Estimates for ideal, clean interfaces

Compound	Theory	Remark	Work of separation [J/m²]
orthorhombic NdRhO$_3$ (001) on top of orthorhombic SrSnO$_3$ (001)	ML-estimated r2SCAN+rVV10	-	3.09
tetragonal LaCuOSe (101) on top of trigonal CaMg$_2$Sb$_2$ (0001)	ML-estimated r2SCAN+rVV10	-	0.94
cubic Rh (110) on top of monoclinic Ca$_3$WO$_6$ (010)	ML-estimated r2SCAN+rVV10	this method failed a lab check: work of separation	1.59
Fm-3m Co(100) on Pnma Sb2S3(100)	ML-estimated r2SCAN+rVV10	this method failed a lab check: work of separation	2.2
Pm-3n V3Sb(110) on I4/m Ti5Se4(100)	ML-estimated r2SCAN+rVV10	-	2.46
Pbcn V2C(110) on F-43m BN(110)	ML-estimated r2SCAN+rVV10	this method failed a lab check: work of separation	3.32
hexagonal YB$_2$ (10$\bar{1}$0) on top of orthorhombic Cu$_2$GeTe$_3$ (121)	ML-estimated r2SCAN+rVV10	-	2.45
hexagonal NbAu$_2$ (10$\bar{1}$1) on top of cubic Ca (110)	ML-estimated r2SCAN+rVV10	-	2.53
tetragonal TaO$_2$ (100) on top of orthorhombic La$_3$TaO$_7$ (110)	ML-estimated r2SCAN+rVV10	this method failed a lab check: work of separation	1.82
cubic ErSb (100) on top of tetragonal Ba$_2$PbO$_4$ (001)	ML-estimated r2SCAN+rVV10	this method failed a lab check: work of separation	1.63
orthorhombic WP$_2$ (111) on top of orthorhombic PtGe$_2$ (010)	ML-estimated r2SCAN+rVV10	-	2.25
rhombohedral Ga$_2$O$_3$ (10$\bar{1}$1) on top of trigonal BaMg$_2$Bi$_2$ (10$\bar{1}$1)	ML-estimated r2SCAN+rVV10	-	1.17
orthorhombic ZrGe$_2$ (010) on top of cubic Si (110)	ML-estimated r2SCAN+rVV10	this method failed a lab check: work of separation	2.64
tetragonal Pd$_4$S (110) on top of hexagonal Cr$_2$AlC (0001)	ML-estimated r2SCAN+rVV10	-	4.8
Y (0001) on a TaN-ended TaN (10$\bar{1}$1) (tungsten carbide type) substrate	ML-estimated r2SCAN+rVV10	this method has passed no lab check, and failed one on pairs that react	3.62
Pm-3m ScPd3(100) on P-6m2 ZrTe(10-10)	ML-estimated r2SCAN+rVV10	-	1.86
cubic NiAl (110) on top of tetragonal MgH$_2$ (110)	ML-estimated r2SCAN+rVV10	this method failed a lab check: work of separation	1.25
cubic LiCl (100) on top of tetragonal BaTiO$_3$ (100)	ML-estimated r2SCAN+rVV10	-	0.5
orthorhombic TaB (010) on top of cubic KTaO$_3$ (110)	ML-estimated r2SCAN+rVV10	this method failed a lab check: work of separation	2.47
hexagonal NbSi$_2$ (10$\bar{1}$0) on top of hexagonal Ti (10$\bar{1}$0)	ML-estimated r2SCAN+rVV10	-	4.93
cubic HoRh (110) on top of hexagonal WS$_2$ (0001)	ML-estimated r2SCAN+rVV10	this method failed a lab check: work of separation	1.21
hexagonal La$_{10}$Si$_8$O$_3$ (10$\bar{1}$0) on top of cubic Cr$_3$Si (100)	ML-estimated r2SCAN+rVV10	-	2.92
cubic HfRu (100) on top of cubic Sc$_3$InN (110)	ML-estimated r2SCAN+rVV10	-	3.3
tetragonal TiAlN$_2$ (001) [rock salt (100)] on top of orthorhombic OsAs$_2$ (101)	ML-estimated r2SCAN+rVV10	this method failed a lab check: work of separation	2.26
cubic Rb2PtCl6(100)/tetragonal BaS3(001) junction	ML-estimated r2SCAN+rVV10	-	0.23
orthorhombic SrTa$_2$O$_6$ (001) on top of monoclinic ZrMo$_2$O$_8$ (001)	ML-estimated r2SCAN+rVV10	-	1.05
P6/mmm VB2(10-12) on C2/m Ni3Sn4(001)	ML-estimated r2SCAN+rVV10	-	3.27
P63/mcm Ti5Si3(0001) on I4/mmm Pa(101)	ML-estimated r2SCAN+rVV10	-	3.41
cubic LaRh$_2$ (110) on top of tetragonal NbPd$_3$ (112)	ML-estimated r2SCAN+rVV10	-	3.39
hexagonal Lu (10$\bar{1}$1) on top of tetragonal TaP (001)	ML-estimated r2SCAN+rVV10	-	4.48
Hf (0001) on a Ga-ended 211 MAX-type Ti$_2$GaC (0001) substrate	ML-estimated r2SCAN+rVV10	this method has passed no lab check, and failed one on pairs that react	3.85
cubic Co$_2$FeAl (100) on top of orthorhombic Cu$_3$Al (001)	ML-estimated r2SCAN+rVV10	-	3.46